Rough figures, taken from calculations and perturbed at random

Formula, Space group, Case, Functional, Remark, Result
GaN, -, In substituting for Ga next to a N vacancy defect (In_Ga–Vac_N), approximate HSE06 hybrid DFT, -, binding energy of the complex (isolated defects minus complex) for In_Ga[0] + Vac_N[3+] -> (In_Ga–Vac_N)[3+] -0.14 eV
GaAs, -, In substituting for Ga next to O substituting for As (In_Ga–O_As), approximate HSE06 hybrid DFT, the host may rearrange around O_As(-1), binding energy of the complex (isolated defects minus complex) for In_Ga[0] + O_As[1-] -> (In_Ga–O_As)[1-] 0.96 eV
zircon (ZrSiO4), -, F substituting for O next to F substituting for O (F_O–F_O), approximate HSE06 hybrid DFT, F_O–F_O(0) has rearranged away from the named sites; the host may rearrange around F_O–F_O(0); the host may rearrange around F_O(-1), binding energy of the complex (isolated defects minus complex) for F_O[1-] + F_O[1+] -> (F_O–F_O)[0] 0.67 eV
MgO, -, Mg vacancy defect next to a H interstitial defect (Vac_Mg–H_i), approximate HSE06 hybrid DFT, -, binding energy of the complex (isolated defects minus complex) for Vac_Mg[2-] + H_i[1+] -> (Vac_Mg–H_i)[1-] 2.84 eV
2H-WSe2, P63/mmc, Cl on Se's site next to Ta on W's site, approximate HSE06 hybrid DFT, -, binding energy of the complex (isolated defects minus complex) for neutral pair from neutral constituents 2.49 eV
rutile SnO2, P4_2/mnm, F substituting for O next to a Sn vacancy defect (F_O–Vac_Sn), approximate HSE06 hybrid DFT, F_O–v_Sn(+2) can rearrange into a lower defect; the host may rearrange around F_O–v_Sn(+2); a lower state of F_O–v_Sn(+2) may be missing; F_O–v_Sn can rearrange into a lower defect; v_Sn(0) can rearrange into a lower defect; the host may rearrange around v_Sn(0); v_Sn can rearrange into a lower defect, binding energy of the complex (isolated defects minus complex) for F_O[1+] + Vac_Sn[0] + h⁺ -> (F_O–Vac_Sn)[2+] 2.22 eV
molybdenite (MoS2), P6_3/mmc, W substituting for Mo next to a H interstitial defect (W_Mo–H_i), approximate HSE06 hybrid DFT, -, binding energy of the complex (isolated defects minus complex) for neutral pair from neutral constituents 0.12 eV
diamond (C), -, substitutional As next to substitutional P (As_C–P_C), approximate HSE06 hybrid DFT, As_C–P_C(0) has rearranged away from the named sites; the host may rearrange around As_C–P_C(0), binding energy of the complex (isolated defects minus complex) for As_C[0] + P_C[0] -> (As_C–P_C)[0] 1.64 eV
Si, -, substitutional Bi next to a Ni interstitial defect (Bi_Si–Ni_i), approximate HSE06 hybrid DFT, -, binding energy of the complex (isolated defects minus complex) for Bi_Si[0] + Ni_i[0] -> (Bi_Si–Ni_i)[0] -0.61 eV
β-Si3N4, P6_3/m, P substituting for Si next to a Si vacancy defect (P_Si–Vac_Si), approximate HSE06 hybrid DFT, P_Si–v_Si(-5) may not be converged; P_Si–v_Si can rearrange into a lower defect; v_Si(-4) may not be converged; v_Si can rearrange into a lower defect, binding energy of the complex (isolated defects minus complex) for P_Si[1-] + Vac_Si[4-] -> (P_Si–Vac_Si)[5-] -0.79 eV
corundum (Al2O3), -, Ca substituting for Al next to a Cu interstitial defect (Ca_Al–Cu_i), approximate HSE06 hybrid DFT, Ca_Al–Cu_i(+3) may not be converged, binding energy of the complex (isolated defects minus complex) for EF at the VBM -0.46 eV
wurtzite AlN, P63mc, Hf on Al's site next to Y on Al's site, approximate HSE06 hybrid DFT, -, binding energy of the complex (isolated defects minus complex) for neutral pair from neutral constituents 0.33 eV
cubic Y2O3, Ia-3, Hf substituting for Y next to Zr substituting for Y (Hf_Y–Zr_Y), approximate HSE06 hybrid DFT, -, binding energy of the complex (isolated defects minus complex) for Hf_Y[1+] + Zr_Y[1+] -> (Hf_Y–Zr_Y)[2+] 0.18 eV
α-SnO, -, F substituting for O next to Y substituting for Sn (F_O–Y_Sn), approximate HSE06 hybrid DFT, F_O–Y_Sn(0) has rearranged away from the named sites, binding energy of the complex (isolated defects minus complex) for neutral pair from neutral constituents 1.46 eV
bixbyite Sc2O3, -, N substituting for O next to Zr substituting for Sc (N_O–Zr_Sc), approximate HSE06 hybrid DFT, -, binding energy of the complex (isolated defects minus complex) for N_O[2+] + Zr_Sc[1+] -> (N_O–Zr_Sc)[3+] -1.05 eV
β-Ga2O3, C2/m, Al substituting for Ga next to Ca substituting for Ga (Al_Ga–Ca_Ga), approximate HSE06 hybrid DFT, -, binding energy of the complex (isolated defects minus complex) for Al_Ga[0] + Ca_Ga[1+] -> (Al_Ga–Ca_Ga)[1+] 0.28 eV
orthorhombic HfO2, Pca2_1, C substituting for O next to Y substituting for Hf (C_O–Y_Hf), approximate HSE06 hybrid DFT, -, binding energy of the complex (isolated defects minus complex) for C_O[0] + Y_Hf[1-] -> (C_O–Y_Hf)[1-] -0.03 eV
alpha-quartz SiO2, P3_221, Al substituting for Si next to N substituting for O (Al_Si–N_O), approximate HSE06 hybrid DFT, -, binding energy of the complex (isolated defects minus complex) for Al_Si[0] + N_O[0] -> (Al_Si–N_O)[0] 2.03 eV
monoclinic ZrO2, P21/c, Ga on Zr's site next to N on O's site, approximate HSE06 hybrid DFT, Ga_Zr–N_O(+6) may not be converged; the host may rearrange around Ga_Zr(+1), binding energy of the complex (isolated defects minus complex) for Ga_Zr[1+] + N_O[5+] -> (Ga_Zr–N_O)[6+] 2.37 eV
4H-SiC, P6_3mc, B substituting for C next to S substituting for C (B_C–S_C), approximate HSE06 hybrid DFT, -, binding energy of the complex (isolated defects minus complex) for EF at the CBM 0.14 eV
quartz-type GeO2, -, N substituting for O next to P substituting for Ge (N_O–P_Ge), approximate HSE06 hybrid DFT, -, binding energy of the complex (isolated defects minus complex) for EF at midgap 0.46 eV
Si2N2O, Cmc21, Al on Si's site next to O on N's site, approximate HSE06 hybrid DFT, -, binding energy of the complex (isolated defects minus complex) for EF at midgap 1.73 eV
CaF2, Fm-3m, vacancy of Ca next to a vacancy of Ca, approximate HSE06 hybrid DFT, the host may rearrange around v_Ca–v_Ca(0); the host may rearrange around v_Ca(0), binding energy of the complex (isolated defects minus complex) for Vac_Ca[0] + Vac_Ca[0] -> (Vac_Ca–Vac_Ca)[0] 1.53 eV
monoclinic InGaZnO4, P2/m, "F substituting for O next to W substituting for In (F_O–W_In), an ordered alloy", approximate HSE06 hybrid DFT, -, binding energy of the complex (isolated defects minus complex) for F_O[1+] + W_In[2+] -> (F_O–W_In)[3+] -0.36 eV